Neither calculated nor measured, every value below is a machine-learned model's estimate of what the named method would find. Some random noise has been added.

Evaluating the binding energy (positive if bound) for neutral pair from neutral constituents for the vacancy–palladium complex (V_Ga–Pdᵢ) in beta-Ga₂O₃ with ML-predicted HSE06 gives about 9.1 eV.
We report the ML-predicted HSE06 binding energy (positive if they attract) (between neutral defects) for the Te-Na pair (Te_O–Na_Al) in θ-Al2O3 as 2.7 eV.
In this work, the binding energy (positive if they attract) (between neutral defects) for As at the B position neighboring Fe in an interstitial position (As(B)–Fe(i)) in zinc-blende BN at the ML-predicted HSE06 level is 0.9 eV.
The ML-predicted HSE06 E_bind (neutral defects, energy cost of separating the pair) for a vacancy of C next to interstitial Fe in 3C-SiC (F-43m) is 4.44 eV.
According to ML-predicted HSE06, the binding energy (drop in energy from two distant neutral defects to one neutral pair) for monolayer WSe2 containing a single tantalum adatom and beryllium at a site normally held by W as nearest neighbours equals 4.1 eV.
Going by ML-predicted HSE06, the binding energy (positive if bound) for neutral defects for the gold–zirconium complex (Au$_{\mathrm{Cd}}$–Zr$_{\mathrm{Cd}}$) in CdTe should be 1.63 eV.
For the E_bind (neutral defects, isolated defects minus complex) of the Pdᵢ-V_C complex in 4H-SiC, ML-predicted HSE06 yields about 6.25 eV.
When the Pt_i-Ru_B associate in zinc-blende boron arsenide is treated with ML-predicted HSE06, the binding energy for neutral pair from neutral constituents (energy released on pairing) is 2.0 eV.
We report the ML-predicted HSE06 binding energy of the complex (positive if bound) for neutral defects for P on N's site next to interstitial Li in BN (F-43m) as 0.8 eV.
The value we adopt for the ML-predicted HSE06 pairing energy (neutral defects, energy cost of separating the pair) of Mg<sub>Al</sub>–Mo<sub>Al</sub> in zinc-blende aluminium arsenide (F-43m, no. 216) is 0.7 eV.
In the case of Mo_i–Ca_Si in 4H-silicon carbide, the binding energy Eb for neutral defects (> 0 is attractive) from ML-predicted HSE06 is about 3.8 eV.
Estimated binding energy (positive if they attract) (between neutral defects) for a complex of an interstitial Co atom and a vanadium-for-La substitution in rhombohedral lanthanum aluminate (ML-predicted HSE06): 2.8 eV.
Method: ML-predicted HSE06; property: binding energy (positive if they attract) (between neutral defects); structure: a complex of W in an interstitial position and Mg incorporated on the Al sublattice in θ-Al2O3; value: 6.27 eV.
ML-predicted HSE06 | Te on O's site next to interstitial Ti in theta-Al2O3 (C2/m) | E_bind (neutral defects, > 0 is attractive) | about 0.1 eV
When the Zr–W complex (Zr(Ga)–W(Ga)) in As1 Ga1 is treated with ML-predicted HSE06, the complex binding energy for neutral defects (energy cost of separating the pair) is 0.88 eV.
